Estimated by a model fitted to DFT

cubic BN, complex of substitutional F on the N sublattice and substitutional Mo on the B sublattice by surrogate HSE06 → binding energy (positive if they attract) (F_N(+1) + Mo_B(0) → F_N–Mo_B(+1)) 2.76 eV